Cmcm CaAg(001)/Cmcm InVO₄(001) Schottky contact, coincidence cell 2; ML-r2SCAN+rVV10 with HSE06 band edges (remark: this method failed a lab check); n-type Schottky barrier 0.75 eV
R-3 Y₆WO₁₂(10-11) on top of C2/c YNbO₄(22-1); ML-r2SCAN+rVV10 with HSE06 band edges; VBM of Y₆WO₁₂ relative to YNbO₄ 0.29 eV
Ga4AsP3 (Amm2); ML-DFT (r2SCAN); r2SCAN high-frequency relative permittivity 9.9
Sc2Ga2Te (R-3m), (10-11) surface; an ML model of the study of adsorption in HSE06 (starting from r2SCAN's structures); adsorption energy E_ads of N at the HSE06 level -0.93 eV
(0001) trigonal RhTe₂ surface (No. 164); ML-RPBE; ΔE_H (RPBE) 0.41 eV
rhombohedral HgCdTeS (No. 160); ML-r2SCAN+rVV10; predicted VBM–CBM gap 0.00 eV
tetragonal NaAlSe₂ (No. 140), T/K = 300; ML-DFT (r2SCAN); isotopically pure lattice thermal conductivity 1.53 W/mK
amorphous C96Si4 at 2.168 g/cm³; ML-r2SCAN+rVV10 (remark: a learned potential made the glass); Young modulus 245 GPa
LaInO₃/NaNbO₃ heterojunction, coherently strained to (001)-oriented SrTiO₃; an ML model of a dielectric-dependent hybrid+SOC (remark: this method failed a lab check); VBM of LaInO₃ relative to NaNbO₃ 0.39 eV
rhombohedral Be₄Cd₈Sn₃Te₃S₁₂ (No. 160); ML-r2SCAN+rVV10; bulk modulus 55 GPa
cubic Rb₂NaCuF₆ (No. 225); ML-r2SCAN+U; predicted VBM–CBM gap 2.38 eV
monoclinic Fr₂BaNb₂O₇ (No. 15); ML-DFT (r2SCAN); ε∞ 3.99
I4/mmm TiAl₃(001)/Pnma Nd₂S₃(100); ML-r2SCAN+rVV10 (remark: this method failed a lab check); work of separation 1.51 J m⁻²
P-3m1 Ta₂C(0001)/Fm-3m PbSe(100) Schottky contact; ML-r2SCAN+rVV10 with HSE06 band edges (remark: this method failed a lab check); n-type Schottky barrier -0.05 eV
orthorhombic K₃WO(SH)S₃ (No. 31); ML-r2SCAN+rVV10 and HSE06; static εr 5.94
trigonal MgZrSc₅Tc₂Ni₄ (No. 156); ML-DFT (r2SCAN); bulk modulus 116 GPa
hexagonal LiTaSe₂ (No. 194), bromine replacing selenium; ML-hybrid DFT (HSE06) (remark: further charges may be stable); (+/0) level relative to the valence band maximum 1.09 eV
monoclinic Rb₂Li₂ZrAlNiSn₄ (No. 8); ML-optB86b-vdW; predicted VBM–CBM gap 0.00 eV
Y3Ru4As4 (Immm); ML-r2SCAN+rVV10; enthalpy of formation -0.90 eV atom⁻¹
monoclinic Sb₂Te₃ (No. 12), germanium replacing antimony; ML-r2SCAN+rVV10 with HSE06 band edges (remark: further charges may be stable); acceptor ionization energy (0/−) 0.00 eV
C dissolved in Ru at 600 K; ML-DFT (r2SCAN); Gibbs free energy of grain boundary segregation -1.07 eV
tetragonal MgSnAs₂ (No. 122), barium replacing magnesium; ML-r2SCAN+rVV10 with HSE06 band edges (remark: further charges may be stable); (+/0) level relative to the valence band maximum 0.08 eV
BeRh2Se4 (Fd-3m), Al on Be's site, in the growth that favours it most; ML-r2SCAN with HSE06 band edges (remark: further charges may be stable); midgap formation energy 0.37 eV
β-Ga₂O₃(001)–Au₂Ga interface; ML-r2SCAN with HSE06 band edges (remark: this method failed a lab check); n-type Schottky barrier 0.91 eV
GeSi3 (P-3m1), (01-13) surface; ML-DFT (r2SCAN); ionisation energy 5.00 eV
orthorhombic PbScO(LaO₃) (No. 62); ML-r2SCAN+U+rVV10; enthalpy of formation -3.10 eV atom⁻¹
orthorhombic Dy₂MgSe₄ (No. 36); ML-DFT (PBEsol); enthalpy of formation -1.71 eV atom⁻¹
orthorhombic Bi₂OS₂ (No. 62), vacancy-mediated bismuth self-diffusion, ion charge: 3, path: the easiest; ML-HSE06 on a learned potential's paths; activation barrier for hopping 0.95 eV
Hf-Si-O-N glass (cation ratio Hf:Si = 82:18, N/(N+O) = 0.35); ML-r2SCAN+rVV10 (remark: a learned potential made the glass); Young modulus 154 GPa
rhombohedral Be₂₁GaCo₁₄Si₇ (No. 166); ML-DFT (r2SCAN); bulk resistivity at room temperature 19.0 micro-ohm cm
monolayer SnO on Td-WTe2; ML-r2SCAN+rVV10; unrelaxed interfacial cleavage energy 0.20 J m⁻²
amorphous SiO₂/HfO₂ gate stack with 75% Al–25% Tl oxide dipole layer; ML-DFT (r2SCAN) (remark: a learned potential made the glass; this method failed a lab check; the HfO2 is largely crystalline); ΔVt -0.313 V